According to ML-DFT-r2SCAN, cubic Rh4Pd3MoGa3Ti3 [F-43m, No. 216] has an interband ε2 (5 eV) of 9.8.

At the ML-DFT-r2SCAN level, BaPdIn6 [P4/mmm] shows an interband ε2 (5 eV) of 4.19.

According to ML-DFT-r2SCAN, Sc4Au5Ga [P4/mmm] has an interband ε2 (5 eV) of 8.33.

At the ML-DFT-r2SCAN level, orthorhombic Ag4InNp2Eu2Ca [Cmmm, No. 65] shows an interband ε2 (5 eV) of 5.09.

At the ML-DFT-r2SCAN level, RuNiSi [Pnma] shows an interband ε2 (5 eV) of 8.34.

At the ML-DFT-r2SCAN level, hexagonal Si2RuGe [P63/mmc, No. 194] shows an interband ε2 (5 eV) of 15.4.

At the ML-DFT-r2SCAN level, hexagonal In3RhNi2Y3 [P-62m, No. 189] shows an interband ε2 (5 eV) of 6.57.

According to ML-DFT-r2SCAN, monoclinic ZnNiLa3 [C2/m, No. 12] has an interband ε2 (5 eV) of 5.32.

At the ML-DFT-r2SCAN level, tetragonal AlZrSc [I4mm, No. 107] shows an interband ε2 (5 eV) of 6.87.

According to ML-DFT-r2SCAN, monoclinic In3Fe8 [C2/m, No. 12] has an interband ε2 (5 eV) of 7.12.

At the ML-DFT-r2SCAN level, tetragonal CuLiCo [P4/nmm, No. 129] shows an interband ε2 (5 eV) of 3.97.

According to ML-DFT-r2SCAN, Zr3Hf2TaN6 [C2/m] has an interband ε2 (5 eV) of 2.65.

According to ML-DFT-r2SCAN, monoclinic MnTe2 [C2/m, No. 12] has an interband ε2 (5 eV) of 6.10.

According to ML-DFT-r2SCAN, MgCdGa2 [Fm-3m] has an interband ε2 (5 eV) of 1.36.

At the ML-DFT-r2SCAN level, trigonal CuFe3TlTi4 [P-3, No. 147] shows an interband ε2 (5 eV) of 9.0.

At the ML-DFT-r2SCAN level, orthorhombic YBaGe4 [Immm, No. 71] shows an interband ε2 (5 eV) of 7.72.

According to ML-DFT-r2SCAN, tetragonal Au3Y [P4/mmm, No. 123] has an interband ε2 (5 eV) of 7.46.

At the ML-DFT-r2SCAN level, cubic SnPt4Zr [F-43m, No. 216] shows an interband ε2 (5 eV) of 9.1.

According to ML-DFT-r2SCAN, Sc2MnPdTa2Al2 [P-4m2] has an interband ε2 (5 eV) of 9.2.

At the ML-DFT-r2SCAN level, tetragonal Ga3Ni4Ba2Ge [P-4m2, No. 115] shows an interband ε2 (5 eV) of 5.37.

According to ML-DFT-r2SCAN, Ga2Sn3 [P-4c2] has an interband ε2 (5 eV) of 3.80.

At the ML-DFT-r2SCAN level, tetragonal PtGeSi [P4/nmm, No. 129] shows an interband ε2 (5 eV) of 9.4.

According to ML-DFT-r2SCAN, Ca3LaAl8 [P3m1] has an interband ε2 (5 eV) of 5.58.

According to ML-r2SCAN+rVV10, orthorhombic RbHPo [Amm2, No. 38] has an interband ε2 (5 eV) of 2.28.